- Na4TaMnNbO8 (P-1): ML-r²SCAN+U and HSE06 integrated IR intensity (strongest peak) 1875 km/mol
- Ga2MgAs2O7 (No. 155): ML-DFT (r2SCAN) integrated IR intensity (strongest peak) 2211 km/mol
- NpRbKFrSe3 (No. 2): ML-r²SCAN+rVV10 and r²SCAN integrated IR intensity (strongest peak) 214 km/mol
- RuAsS (No. 14): ML-DFT (r2SCAN) integrated IR intensity (strongest peak) 426 km/mol
- AcRbSe2 (No. 166): ML-r²SCAN+rVV10 and r²SCAN integrated IR intensity (strongest peak) 487 km/mol
- Al2Ba2O5 (No. 1): ML-DFT (r2SCAN) integrated IR intensity (strongest peak) 645 km/mol
- Gd3LaO4Br4 (No. 14): ML-DFT (r2SCAN) integrated IR intensity (strongest peak) 2066 km/mol
- Mn2CaSr2O7 (No. 5): ML-r²SCAN+U and HSE06 integrated IR intensity (strongest peak) 2867 km/mol